Predictions of a model fitted to DFT:

[ML-DFT-r2SCAN] Y6NiGe2O14 (space group P3): phonon band centre = 347 cm-1
[ML-r2SCANh, of the electrons alone, at long wavelengths] Bi2Ti3O9 (space group P3c1): refractive index (RI) = 2.39